Au(111) in contact with AlPO4(10−12) | ML-r2SCAN+rVV10 with HSE06 band edges | electron barrier 3.43 eV
ErHfN2(10-11) surface (P63/mmc) | ML-DFT (r2SCAN) | surface energy 1.92 J/m2
YLuO3–Ba0.5Sr0.5Zr0.75Sn0.25O3 heterointerface, pseudomorphic on KNbO3(001) | an ML model of a dielectric-dependent hybrid+SOC (remark: this method failed a lab check) | hole barrier from the first layer into the second 0.99 eV
V8Ni (I4/mmm) | ML-DFT (r2SCAN) | bulk modulus 191 GPa
TlAg3F6 (P21/c), F migration by the vacancy mechanism, charge: -1, path: the easiest | ML-r2SCAN+rVV10 on a learned potential's paths | migration barrier 0.11 eV
amorphous Si82Ti14Na4 oxide | ML-r2SCAN with HSE06's shift (remark: a learned potential made the glass; this method failed a lab check) | estimated Tauc gap 4.97 eV
HfMnNi6 (P4/mmm) | ML-DFT (r2SCAN) | plasma frequency 3.75 eV
RaNbO3 (P4/mnc), neutral O vacancy, O-rich | ML-DFT (r2SCAN) | defect formation energy 6.66 eV